## CaLiScTe2Se (Cmcm)
ML-DFT (r2SCAN) results
E$_b$ (hole polaron): 31 meV

## RaScCuSe3 (P-1)
ML-r²SCAN+rVV10 and r²SCAN results
E$_b$ (hole polaron): 38 meV

## MgFe$_2$Bi$_8$B$_{12}$O$_{34}$ (Fd-3m, cubic)
ML-DFT (r2SCAN) results
E$_b$ (hole polaron): 200 meV

## As$_2$MoSe$_2$S$_4$ (P3m1, trigonal)
ML-r²SCAN+rVV10 and r²SCAN results
E$_b$ (hole polaron): 6.8 meV

## Hf3Be3BN7 (P21/m)
ML-DFT (r2SCAN) results
E$_b$ (hole polaron): 105 meV

## Ba2HfZrN4 (Pmma)
ML-DFT (r2SCAN) results
E$_b$ (hole polaron): 104 meV

## LiTlPo (P4/nmm, tetragonal)
ML-DFT (r2SCAN) results
E$_b$ (hole polaron): 14.6 meV

## ZrGe$_2$O$_6$ (Pm, monoclinic)
ML-r²SCAN+rVV10 and r²SCAN results
E$_b$ (hole polaron): 360 meV

## Cu$_6$TaVS$_8$ (P-4m2, tetragonal)
ML-DFT (r2SCAN) results
E$_b$ (hole polaron): 5.1 meV

## IrAsTe (P2$_1$3, cubic)
ML-DFT (r2SCAN) results
E$_b$ (hole polaron): 4.9 meV

## BaSrS$_2$ (R-3m, rhombohedral)
ML-r²SCAN+rVV10 and r²SCAN results
E$_b$ (hole polaron): 91 meV

## K2Rb3TaSe6 (I-42m)
ML-r²SCAN+rVV10 and r²SCAN results
E$_b$ (hole polaron): 83 meV

## Sn$_2$SiO$_4$ (P2$_1$/c, monoclinic)
ML-r²SCAN+rVV10 and r²SCAN results
E$_b$ (hole polaron): 174 meV

## SiSb$_4$Se$_8$ (F-43m, cubic)
ML-r²SCAN+rVV10 and r²SCAN results
E$_b$ (hole polaron): 19.4 meV

## CaMgSnO$_4$ (P-3, trigonal)
ML-DFT (r2SCAN) results
E$_b$ (hole polaron): 399 meV

## CeBS$_3$ (cerium thioborate) (Pna2$_1$, orthorhombic)
ML-r²SCAN+rVV10 and r²SCAN results
E$_b$ (hole polaron): 134 meV